A fitted model's guesses for real and hypothetical materials (not calculations)

[ML-DFT (r2SCAN)] AuGa₁₂Si₇ in R-3: plasma frequency = 3.50 eV
[ML-DFT (PBEsol)] YNbSi in Pnma: shear modulus = 54 GPa
[ML-r²SCAN+rVV10] Sr₂SnGe₂Se₆ in P2/m: shear modulus = 20.3 GPa
[ML-DFT (r2SCAN)] crystalline IrPd on a-Al₂O₃ (remark: a learned potential made the glass; this method failed a lab check): effective work function = 5.32 eV
[ML-r²SCAN+rVV10] LiF(001) (rock salt structure) with an Al(111) overlayer (remark: this method failed a lab check): work of separation = 0.19 J/m²
[ML-DFT (r2SCAN)] Lu₆AlIn₂Te₃ in Cmcm: bulk modulus = 63 GPa
[ML-DFT (r2SCAN)] Al₃Ag₃Se₂S₃O in P-1: electronic permittivity by r2SCAN = 5.37
[ML-RPBE] GaFe7 in P21212, (010) surface: adsorption energy of N by RPBE = -0.89 eV
[ML-r²SCAN+U] FeSeF₇ in C2/c: mean electron mass = 21.9 electron masses
[ML-r²SCAN+rVV10] amorphous Si63C31N6 at 2.255 g/cm³ (remark: a learned potential made the glass): formation energy = 0.22 eV/atom
[ML-hybrid DFT (HSE06)] Tl₂Se₅ in C2/m: electronic permittivity = 12.5
[ML-hybrid DFT (HSE06)] GaOF in P41212: static permittivity = 7.6
[ML-DFT (r2SCAN)] Y₅Si₃/GaN(10-10) Schottky junction: interface energy = 0.00 J/m²
[ML-r²SCAN+D3] amorphous Ge₄₂Ir₁₅Si₁₁Te₃₂ (remark: a learned potential made the glass): formation energy = -0.23 eV/atom
[ML-r²SCAN+rVV10 with HSE06 band edges] cubic TiN(100) contact on tetragonal SnO₂(100) (remark: this method failed a lab check): electron barrier = -0.51 eV
[ML-r²SCAN+rVV10 with HSE06 band edges] monolayer BiOBr on In(001) (remark: this method failed a lab check): electron barrier = -0.38 eV